Estimates for ideal, clean interfaces

Within ML-predicted r²SCAN+rVV10, a P2₁3 cobalt monosilicide (111)/R3̄m Ti₅Al₂C₃(0001) stack is found to have a work of separation of 4.99 J/m^2.
a titanium aluminide (101)/titanium nitride (001) stack was studied in ML-predicted r²SCAN+rVV10 (remark: this method has passed no lab check, and failed one on pairs that react), where its work of separation equals 2.05 J/m^2.
Within ML-predicted r²SCAN+rVV10, an I4̄2d magnesium silicon arsenide (101)/P3₁21 barium zincate (011̄2) stack is found to have a work of separation of 1.68 J/m^2.
Within ML-predicted r²SCAN+rVV10, an I4̄2m Ag₂BaGeS₄(001)/Fddd indium oxyfluoride (011) stack is found to have a work of separation of 0.92 J/m^2.